Estimated by a model fitted to DFT

{"compound": "post-perovskite CaPtO3(011) deposited on trigonal CaMg2N2(0001)", "method": "ML-r2SCAN+rVV10", "work of separation [J/m²]": 1.98}
{"compound": "V(110) on top of BaF2(110)", "method": "ML-r2SCAN+rVV10", "remark": "this method failed a lab check: a work of adhesion's change between two substrates", "work of separation [J/m²]": 0.69}
{"compound": "monoclinic Ta2Se3(10-1) deposited on rhombohedral AlF3(01-12)", "method": "ML-r2SCAN+rVV10", "remark": "this method failed a lab check: work of separation", "work of separation [J/m²]": 0.27}
{"compound": "P-1 CaGe2O5(010) on R-3m NaHoS2(0001)", "method": "ML-r2SCAN+rVV10", "work of separation [J/m²]": 0.5}
{"compound": "hexagonal YGa2(11-20) deposited on cubic BaZrO3(100)", "method": "ML-r2SCAN+rVV10", "remark": "this method failed a lab check: work of separation", "work of separation [J/m²]": 1.44}
{"compound": "Fm-3m Cu(100) on Fddd Sc2S3(001)", "method": "ML-r2SCAN+rVV10", "remark": "this method failed a lab check: work of separation", "work of separation [J/m²]": 1.3}
{"compound": "R32 Ni3Se2(10-11) on Fm-3m Au(100)", "method": "ML-r2SCAN+rVV10", "work of separation [J/m²]": 1.49}
{"compound": "tetragonal CoPt(101) deposited on TiSi2(001) (Fddd)", "method": "ML-r2SCAN+rVV10", "work of separation [J/m²]": 4.53}
{"compound": "cubic GaSb(100) deposited on orthorhombic Sc2S3(001)", "method": "ML-r2SCAN+rVV10", "work of separation [J/m²]": 0.63}
{"compound": "P6/mmm NbAu2(11-20) on Pnma YF3(101)", "method": "ML-r2SCAN+rVV10", "remark": "this method failed a lab check: work of separation", "work of separation [J/m²]": 0.78}
{"compound": "orthorhombic BaPd(010) deposited on rhombohedral Ba3W2O9(11-20)", "method": "ML-r2SCAN+rVV10", "remark": "this method failed a lab check: work of separation", "work of separation [J/m²]": 0.7}
{"compound": "monoclinic Bi2O3(010) deposited on orthorhombic CdP2(100)", "method": "ML-r2SCAN+rVV10", "work of separation [J/m²]": 0.55}
{"compound": "antifluorite Ir2P(111) deposited on orthorhombic CaTi2O4(001)", "method": "ML-r2SCAN+rVV10", "work of separation [J/m²]": 1.88}
{"compound": "I4/mcm Ta2B(101) on Fm-3m LiF(100)", "method": "ML-r2SCAN+rVV10", "remark": "this method failed a lab check: work of separation", "work of separation [J/m²]": 0.89}
{"compound": "hexagonal WC(10-10) deposited on rhombohedral Pd20Te7(11-20)", "method": "ML-r2SCAN+rVV10", "work of separation [J/m²]": 2.73}
{"compound": "TiAl(101) on top of Y2SiO5(001)", "method": "ML-r2SCAN+rVV10", "remark": "this method failed a lab check: a work of adhesion's change between two substrates", "work of separation [J/m²]": 1.23}
{"compound": "I4/mcm Ta2Ni(110) on Fm-3m LaP(100)", "method": "ML-r2SCAN+rVV10", "remark": "this method failed a lab check: work of separation", "work of separation [J/m²]": 2.91}
{"compound": "P63/mmc Tm(0001) on Fm-3m TiC(100)", "method": "ML-r2SCAN+rVV10", "work of separation [J/m²]": 3.05}
{"compound": "cubic Sc4C3(100) deposited on cubic Rb2TeCl6(100)", "method": "ML-r2SCAN+rVV10", "work of separation [J/m²]": 0.87}
{"compound": "cubic Laves phase YRh2(111) deposited on tetragonal MnIr(110)", "method": "ML-r2SCAN+rVV10", "work of separation [J/m²]": 3.6}
{"compound": "hexagonal Zn(0001) deposited on orthorhombic Mo2C(010)", "method": "ML-r2SCAN+rVV10", "work of separation [J/m²]": 3.14}
{"compound": "Cmcm BaPd(111) on P63/mmc Zr2N2S(0001)", "method": "ML-r2SCAN+rVV10", "remark": "this method failed a lab check: work of separation", "work of separation [J/m²]": 1.16}
{"compound": "RuAl(110) on top of Ti2N(111)", "method": "ML-r2SCAN+rVV10", "remark": "this method has passed no lab check, and failed one on pairs that react", "work of separation [J/m²]": 3.66}
{"compound": "Ag(111) on top of CeO2(110)", "method": "ML-r2SCAN+rVV10", "remark": "this method failed a lab check: a work of adhesion's change between two substrates", "work of separation [J/m²]": 0.85}